Output of a DFT surrogate for real and hypothetical materials

[ML-r²SCAN] PdAlTe₂ (space group R3m, No. 160), Te–Pd antisite pair, charge: 0: ΔE for site exchange of a nearby atom pair = 1.98 eV
[ML-r²SCAN] TiNi4Ge12 (space group Im-3), Ge and Ni on each other's sites, charge: 0: ΔE for site exchange of a nearby atom pair = 1.72 eV
[ML-r²SCAN] La₂AuZn₃ (space group Pmm2, No. 25), Au–Zn antisite pair, charge: 0: ΔE for site exchange of a nearby atom pair = 0.01 eV
[ML-r²SCAN] BaMg₂As₂ (space group P6₃/mmc, No. 194), Mg–As antisite pair, charge: 0: ΔE for site exchange of a nearby atom pair = 4.88 eV
[ML-r²SCAN] BaPdO3 (space group P63/mmc), Ba and Pd on each other's sites, charge: 0: ΔE for site exchange of a nearby atom pair = 7.11 eV
[ML-r²SCAN] Li₃YCu₈ (space group P3m1, No. 156), Y–Cu antisite pair, charge: 0: ΔE for site exchange of a nearby atom pair = 2.14 eV
[ML-r²SCAN] ZrGaAl₂ (space group I4/mmm, No. 139), Ga–Al antisite pair, charge: 0: ΔE for site exchange of a nearby atom pair = 0.48 eV
[ML-r²SCAN] Ag₂Sn (space group P4/nmm, No. 129), Ag–Sn antisite pair, charge: 0: ΔE for site exchange of a nearby atom pair = 0.44 eV
[ML-r²SCAN] Mg₃Nb₆Ga₃Pt₂Rh (space group P3m1, No. 156), Pt–Rh antisite pair, charge: 0: ΔE for site exchange of a nearby atom pair = -0.08 eV
[ML-r²SCAN] MgUB₂O₇ (space group Pbcm, No. 57), U–B antisite pair, charge: 0: ΔE for site exchange of a nearby atom pair = 4.11 eV
[ML-r²SCAN] Li₂MgGaF₇ (space group Imma, No. 74), Ga–Mg antisite pair, charge: 0: ΔE for site exchange of a nearby atom pair = 0.41 eV
[ML-r²SCAN] TbPr3Nb4Ge4 (space group P1), Nb and Tb on each other's sites, charge: 0: ΔE for site exchange of a nearby atom pair = 1.25 eV
[ML-r²SCAN] FeRh₄PdGa₂ (space group P4/mmm, No. 123), Rh–Pd antisite pair, charge: 0: ΔE for site exchange of a nearby atom pair = -0.05 eV
[ML-r²SCAN] nickel orthosilicate (space group Fd-3m, No. 227), Si–Ni antisite pair, charge: 0: ΔE for site exchange of a nearby atom pair = 4.46 eV
[ML-r²SCAN] MgPt₅Sn (space group P4/mmm, No. 123), Mg–Pt antisite pair, charge: 0: ΔE for site exchange of a nearby atom pair = 1.25 eV
[ML-r2SCAN+rVV10] Lu₄Sc₂Sb₅As (space group P-43m, No. 215), As–Sb antisite pair, charge: 0: ΔE for site exchange of a nearby atom pair = -0.05 eV
[ML-r²SCAN] Cs₃C₁₄ (space group P-3m1, No. 164), Cs–C antisite pair, charge: 0: ΔE for site exchange of a nearby atom pair = 6.45 eV
[ML-r²SCAN] trimanganese silicide (space group P6₃/mmc, No. 194), Mn–Si antisite pair, charge: 0: ΔE for site exchange of a nearby atom pair = 1.32 eV
[ML-r2SCAN+rVV10] Mg₂Sc (space group I4/mmm, No. 139), Sc–Mg antisite pair, charge: 0: ΔE for site exchange of a nearby atom pair = 0.52 eV
[ML-r2SCAN+rVV10] InAl2Sb3 (space group P3m1), In and Sb on each other's sites, charge: 0: ΔE for site exchange of a nearby atom pair = 1.65 eV
[ML-r²SCAN] Hf₃SiO₈ (space group P-43m, No. 215), Si–Hf antisite pair, charge: 0: ΔE for site exchange of a nearby atom pair = 4.08 eV
[ML-r²SCAN] Ba₃Y₂Ca₂PtO₁₀ (space group C2/m, No. 12), Ca–Pt antisite pair, charge: 0: ΔE for site exchange of a nearby atom pair = 2.22 eV
[ML-r²SCAN] antiperovskite Ni₃ZnC, Ni–Zn antisite pair, charge: 0: ΔE for site exchange of a nearby atom pair = 1.51 eV
[ML-r²SCAN] Ru5Si (space group P-3m1), Ru and Si on each other's sites, charge: 0: ΔE for site exchange of a nearby atom pair = -0.04 eV
[ML-r2SCAN+rVV10] Y₅Bi₃ (space group P6₃/mcm, No. 193), Bi–Y antisite pair, charge: 0: ΔE for site exchange of a nearby atom pair = 4.19 eV
[ML-r²SCAN] RuCu (space group P-6m2, No. 187), Cu–Ru antisite pair, charge: 0: ΔE for site exchange of a nearby atom pair = 0.03 eV
[ML-r²SCAN] La₂AgAl₃Ge₄ (space group P-4m2, No. 115), Ag–Ge antisite pair, charge: 0: ΔE for site exchange of a nearby atom pair = 0.27 eV
[ML-r²SCAN] HfTaSn (space group Pna21), Hf and Ta on each other's sites, charge: 0: ΔE for site exchange of a nearby atom pair = 0.18 eV
[ML-r2SCAN+rVV10] GeSbSe₄ (space group Imm2, No. 44), Ge–Sb antisite pair, charge: 0: ΔE for site exchange of a nearby atom pair = 0.42 eV
[ML-r²SCAN] orthorhombic strontium zirconate (space group Pnma, No. 62), Sr–Zr antisite pair, charge: 0: ΔE for site exchange of a nearby atom pair = 3.70 eV
[ML-r²SCAN] SrRuSi (space group P4/nmm), Ru and Si on each other's sites, charge: 0: ΔE for site exchange of a nearby atom pair = 4.06 eV
[ML-r²SCAN] Pd₃Se₂ (space group R32, No. 155), Pd–Se antisite pair, charge: 0: ΔE for site exchange of a nearby atom pair = 2.82 eV